At the ML model of the study of adsorption in HSE06 (starting from r²SCAN's structures) level, the BaInPRu (001) surface in #129 shows an E_ads of CO (HSE06) of -0.61 eV.
According to an ML model of a dielectric-dependent hybrid + SOC, the SrSnO3–LaY0.5Al0.5O3 heterointerface on SrHf0.5Sn0.5O3(001) (remark: this method failed a lab check) has a valence band offset of SrSnO3 with respect to LaAl0.5Y0.5O3 of -0.64 eV.
At the ML-r²SCAN+rVV10 with HSE06 band edges level, GaS monolayer on a HfSiS electrode (remark: this method failed a lab check) shows an electron barrier height of 1.19 eV.
According to ML-DFT-r2SCAN, the C4TiZr3 (110) surface in #221 has an electron work function of 3.75 eV.